YAg2F8 in I422 was studied in ML-r2SCAN, where its plasma frequency equals 0.97 eV.

Within ML-r2SCAN, Ba3Zn10In in Immm, no. 71 is found to have a ΔHf of -0.21 eV/atom.

Within ML-r²SCAN+U, Sr3CuFe2Ta2O12 in P1, no. 1 is found to have an effective mass of electrons of 5.1 m_e.

Br vacancy diffusion in K2CoBr4 in P21/m, no. 11 (ion charge: -1, path: the easiest) was studied in ML-HSE06 on a learned potential's paths, where its Em equals 0.35 eV.